Approximate values from a learned model for possibly hypothetical materials.

Na2RuTeO6 [R3], O vacancy by ML-DD-RSH-CAM (remark: further charges may be stable) → transition level ε(+1/0) measured from the VBM 1.80 eV
LuGe₇O₈ [Pm-3m] by ML-r²SCAN+U → predicted bandgap 0.00 eV
In₂As₂O₅S(011) [P-1] by ML-r²SCAN+D4 → surface energy σ 0.40 J/m²
CaMgS2 [R-3m], N on S's site, in the growth that favours it most by ML-r²SCAN with HSE06 band edges (remark: further charges may be stable) → defect formation energy E^f for a mid-gap Fermi level 1.47 eV
interface of Al₀.₁₈₇₅In₀.₈₁₂₅Sb with Al₀.₂₅Ga₀.₇₅As₀.₂₅Sb₀.₇₅ on a (001) In₀.₉₃₇₅Ga₀.₀₆₂₅Sb substrate by ML-HSE06 + SOC (remark: this method failed a lab check) → valence band offset ΔE_v (positive if lower in Al₀.₂₅Ga₀.₇₅As₀.₂₅Sb₀.₇₅) -0.23 eV
Ca₂YAl₃Hf₂O₁₂ [I4₁/acd] by ML-r2SCAN → m_h* 3.7 m₀
niobium (110) in contact with B-ended hafnium diboride (0001) by ML-r²SCAN+rVV10 (remark: this method failed a lab check) → work of separation (WoS) 6.45 J/m²
Nb₃Fe₄Co₂Ir₃ [Pm] by ML-r2SCAN → predicted bandgap 0.00 eV
BiGaWO₆ [P3] by ML-DD-r²SCANH with spin-orbit coupling → predicted bandgap 3.33 eV
LaHf₃TaTiN₈ [Pbca] by ML-r2SCAN → shear modulus 117 GPa
Au [I4₁/amd], dilute Ti dopant by ML-r2SCAN → heat of solution ΔH_sol from the pure element -1.12 eV
NbMn₂Pd₉ [P4/mmm] by ML-HSE06 → predicted bandgap 0.00 eV
CsBe₂I₅ [P31m] by ML-r2SCAN → r2SCAN high-frequency relative permittivity 3.39
Sr₄Rh₂HfO₉ [P321] by ML-r2SCAN → shear modulus 54 GPa
LiPd₂Bi [Fm-3m] by ML-r2SCAN → shear modulus 22.3 GPa
aluminum containing dissolved boron at 850 kelvin by ML-r2SCAN → free energy of solute segregation to grain boundaries -0.76 eV